Compound; Symmetry; Functional; Formation energy [eV/atom]
Cs2BiSb; P2_1/c; ML-r2SCAN meta-GGA; -0.56